Machine-learning estimates, not calculations

Formula; Method; Remark; Work of separation [J m-2]
cobalt aluminide (110) on zirconium diboride (10-11); ML-r2SCAN+rVV10; -; 3.8
CoPt(100) on magnesium silicide (111); ML-r2SCAN+rVV10; this method failed a lab check: work of separation; 3
PdCoO2(01-12) on barium carbonate (001); ML-r2SCAN+rVV10; this method failed a lab check: work of separation; 0.4
calcium orthostannate (111) on orthorhombic perovskite barium titanate (010); ML-r2SCAN+rVV10; -; 1.4
magnesium aluminate (110) on magnesium niobate (010); ML-r2SCAN+rVV10; -; 1.2
I4/mcm Zr2Ni(211) on I4/m Ti5Te4(110); ML-r2SCAN+rVV10; -; 1.9
Ag3PSe4(010) on AgCd2GaS4(010); ML-r2SCAN+rVV10; -; 0.7
strontium(001)/hafnium oxide (210) (polar orthorhombic hafnia structure) stack; ML-r2SCAN+rVV10; this method failed a lab check: a work of adhesion's change between two substrates; 1.4
V6Si5(110) on molybdenum disilicide (001); ML-r2SCAN+rVV10; -; 3.4
SrHg(110) on lanthanum tristannide (110); ML-r2SCAN+rVV10; -; 1.4
palladium monotelluride (10-10) on tungsten monoboride (001); ML-r2SCAN+rVV10; -; 1.4
silver(110) on ruthenium dioxide (100); ML-r2SCAN+rVV10; -; 1.3
titanium monosilicide (110) on triclinic HZO(001) [baddeleyite (001)]; ML-r2SCAN+rVV10; this method failed a lab check: work of separation; 1.7
platinum digermanide (010) on copper tantalum selenide (100); ML-r2SCAN+rVV10; this method failed a lab check: work of separation; 0.8
Gd3NbO7(010) on Na4OI2(001); ML-r2SCAN+rVV10; -; 0.3
P-6m2 MoP(10-11) on R-3m RbTmS2(10-14); ML-r2SCAN+rVV10; this method failed a lab check: work of separation; 1.2